According to ML-DFT (r2SCAN), Pt₆AuY [P-6m2, hexagonal] has a plasma frequency ωp of 4.34 eV.

According to ML-DFT (r2SCAN), LaTh₂ScSi₄S₂ [Cmcm, orthorhombic] has a plasma frequency ωp of 2.96 eV.

At the ML-DFT (r2SCAN) level, V₃Ga [Cmcm, orthorhombic] shows a plasma frequency ωp of 2.12 eV.

At the ML-DFT (r2SCAN) level, Sc₄Ti₃Al₂Ni₂₄Au₃ [R-3m, rhombohedral] shows a plasma frequency ωp of 2.31 eV.

At the ML-r²SCAN+rVV10 level, Nb₂Bi₃Rh₃Se₄S₉ [P3m1, trigonal] shows a plasma frequency ωp of 1.04 eV.

According to ML-DFT (r2SCAN), Zr₂Zn₁₆Al [R3m, rhombohedral] has a plasma frequency ωp of 3.91 eV.

At the ML-DFT (r2SCAN) level, NiAu4Zn3 [P4/mmm] shows a plasma frequency ωp of 7.06 eV.

According to ML-r²SCAN+rVV10, Sr₆Ag₂Sb₉P₆ [Pmm2, orthorhombic] has a plasma frequency ωp of 3.79 eV.